{"compound": "Ce(001)/WO3(010)", "method": "ML-r²SCAN+rVV10", "remark": "this method failed a lab check", "interfacial work of separation [J m⁻²]": 3.24}